Machine-learning estimates, not calculations

The 1NN complex of the Mn_Zr substitutional defect with the O monovacancy in monoclinic ZrO2 was studied in ML-predicted HSE06 (remark: shallow levels aren't counted), where its transition level above valence band (0/-1) equals 4.21 eV.